ML-r²SCAN+rVV10 with HSE06 band edges gives the GaP(110)/PtS(101) heterointerface a conduction offset (film less substrate) of 0.6 eV.
ML-r²SCAN+rVV10 with HSE06 band edges predicts that the NaF(100)/PtF4(100) heterointerface, lattice match 3 has a conduction offset (film less substrate) of 5.3 eV.
ML-r²SCAN+rVV10 with HSE06 band edges gives the Li2Te(110)/cubic HfO2(111) heterointerface a conduction offset (film less substrate) of 0.2 eV.
ML-r²SCAN+rVV10 with HSE06 band edges gives the CdAs2(100)/Na3Sb(0001) heterointerface a conduction offset (film less substrate) of -0.2 eV.
ML-r²SCAN+rVV10 with HSE06 band edges gives the rhombohedral Ga2O3(01-12)/Sb2S3(100) heterointerface a conduction offset (film less substrate) of 0.5 eV.
ML-r²SCAN+rVV10 with HSE06 band edges gives the AlAs(111)A/cubic HfO2(111) heterointerface a conduction offset (film less substrate) of -0.1 eV.
ML-r²SCAN+rVV10 with HSE06 band edges gives Fm-3m NaCl(100) on Fm-3m SnF3(110) a conduction offset (film less substrate) of 2.4 eV.
ML-r²SCAN+rVV10 with HSE06 band edges predicts that the ScF3(100)/Ge(110) heterointerface has a conduction offset (film less substrate) of 1.6 eV.
ML-r²SCAN+rVV10 with HSE06 band edges predicts that the InS(100)/ZnAs2(100) heterointerface has a conduction offset (film less substrate) of -0.6 eV.
ML-r²SCAN+rVV10 with HSE06 band edges gives P2/c GdTaO4(010) on Ia-3 Gd2O3(110) (remark: 4f levels left out) a conduction offset (film less substrate) of -0.6 eV.
ML-r²SCAN+rVV10 with HSE06 band edges predicts that the BaSiF6(11-20)/TeO3(01-12) heterointerface, lattice match 2 has a conduction offset (film less substrate) of 6.0 eV.
ML-r²SCAN+rVV10 with HSE06 band edges predicts that the CaMg2As2(10-11)/Sc2O2S(0001) heterointerface has a conduction offset (film less substrate) of 0.5 eV.
ML-r²SCAN+rVV10 with HSE06 band edges predicts that the LiI(100)/trigonal SiO2(10-10) heterointerface has a conduction offset (film less substrate) of 0.2 eV.
ML-r²SCAN+rVV10 with HSE06 band edges gives the trigonal SiO2(10-10)/Ca2Pt3O8(0001) heterointerface a conduction offset (film less substrate) of 2.6 eV.
ML-r²SCAN+rVV10 with HSE06 band edges gives the rhombohedral Ga2O3(0001)/hexagonal CdS(10-10) heterointerface, lattice match 2 a conduction offset (film less substrate) of 1.2 eV.
ML-r²SCAN+rVV10 with HSE06 band edges gives the XeIF7(112)/CsBr(110) heterointerface a conduction offset (film less substrate) of -3.9 eV.
ML-r²SCAN+rVV10 with HSE06 band edges predicts that the NdOBr(001)/KCl(100) heterointerface (remark: 4f levels left out) has a conduction offset (film less substrate) of -1.5 eV.
ML-r²SCAN+rVV10 with HSE06 band edges gives the Ca2Ge(100)/InGaO3(0001) heterointerface a conduction offset (film less substrate) of 1.2 eV.
ML-r²SCAN+rVV10 with HSE06 band edges predicts that the Cu2GeSe3(010)/Lu2O3(110) heterointerface has a conduction offset (film less substrate) of -2.5 eV.
ML-r²SCAN+rVV10 with HSE06 band edges gives P42/mnm TiO2(110) on P-421m BaTe3(001) a conduction offset (film less substrate) of 0.0 eV.
ML-r²SCAN+rVV10 with HSE06 band edges gives the AlF3(10-14)/ZnGeN2(100) heterointerface a conduction offset (film less substrate) of 2.8 eV.
ML-r²SCAN+rVV10 with HSE06 band edges gives the HfSiO4(101)/Gd3BiO3(20-1) heterointerface (remark: 4f levels left out) a conduction offset (film less substrate) of 1.4 eV.
ML-r²SCAN+rVV10 with HSE06 band edges predicts that the NaLuS2(0001)/KYS2(0001) heterointerface has a conduction offset (film less substrate) of 0.2 eV.
ML-r²SCAN+rVV10 with HSE06 band edges predicts that P63mc CdS(11-20) on Pnma Sb2S3(100) has a conduction offset (film less substrate) of 0.0 eV.